In place of calculations or measurements, all entries below give a machine-learned model's estimate of what the named method would yield. Some random noise has been added.

The surrogate r²SCAN+rVV10 value of the relaxed separation energy per unit area for Ti (0001) in contact with Al-ended 211 MAX-structured Ti2AlC (0001) across an interface containing 0.43 ML of nitrogen (remark: this method has passed no lab check, and failed one on pairs that react) is about 3.33 J/m2.
Our surrogate DFT (r2SCAN) estimate of the work of separation (relaxed separated slabs minus the joined interface, per unit area, with the impurity on its preferred side) for an interface holding nitrogen impurities at 1.1e15 cm⁻² between Fe (110) and rock salt-structured TiN (001) (remark: not checked against measurements) is 1.3 J/m2.
In the surrogate DFT (r2SCAN) description of the Ni (111)/matlockite-structured LaOBr (001) interface with an amount of boron equivalent to 2/3 ML (remark: not checked against measurements), the relaxed work of separation (cost per unit area of detaching the film, with the impurity on the more favourable face) is about 0.2 J/m2.
For Ga (010)/FeSi-structured CoSi (001) with fluorine at 11.5 atoms per nm² between film and substrate (remark: not checked against measurements), we find the surrogate DFT (r2SCAN) relaxed work of separation (cost per unit area of detaching the film, with the impurity on the more favourable face) to be 0.9 J/m2.
The surrogate DFT (r2SCAN) result for the relaxed work of separation of HfO2 (-111) (baddeleyite type) coated with W (110), with an amount of chlorine equivalent to 0.33 ML at the boundary (remark: not checked against measurements) is 0.1 J/m2.
The relaxed work of separation obtained with surrogate r²SCAN+rVV10 for delafossite-structured PtCoO2 (11-20) covered first with fluorine impurities at 9.5e14 cm⁻² and then with Ir (111) (remark: this method has passed no lab check, and failed one on pairs that react) is 2.0 J/m2.
When a film of Al3Sc (111) on delafossite-structured PtCoO2 (01-12) with carbon at 0.56 monolayer coverage at the interface (remark: this method has passed no lab check, and failed one on pairs that react) is treated with surrogate r²SCAN+rVV10, the film-substrate work of separation (including relaxation, with the impurity remaining on the surface where it is more stable) is 1.44 J/m2.
Evaluating the relaxed interfacial work of separation for Ag (111) in contact with SiO2 (101) (α-cristobalite type) across an interface containing 1/4 ML of carbon (remark: not checked against measurements) with surrogate DFT (r2SCAN) gives about 0.42 J/m2.
According to surrogate r²SCAN+rVV10, the separation energy per unit area (after relaxation, impurity kept on the side that minimizes the energy) for the Cu (111)/tugarinovite-structured MoO2 (010) junction incorporating 1.4e15 atoms/cm² of chlorine (remark: this method has passed no lab check, and failed one on pairs that react) equals about 1.29 J/m2.
Question: For the Ni (111)/ZrO2 (001) (baddeleyite type) junction incorporating 9.9 atoms of carbon per square nanometre (remark: not checked against measurements), what is the relaxed interfacial work of separation in surrogate DFT (r2SCAN)? Answer: 0.6 J/m2.
When a layer of Al (001) on a substrate of Ga2O3 (010) (β-gallia type) with fluorine at 1/2 monolayer coverage sandwiched between them (remark: not checked against measurements) is treated with surrogate DFT (r2SCAN), the work of separation (relaxed, with the impurity staying on whichever surface gives the lower energy) is 2.1 J/m2.
